For the model, LuMg₂Pd₂ gets an ML-estimated Debye temperature θ_D of 186 K.

ML-estimated Debye characteristic temperature of trigonal Nb₃Cl₇.₈Br₀.₂ (P-3m1, No. 164) at 300 K: 262 K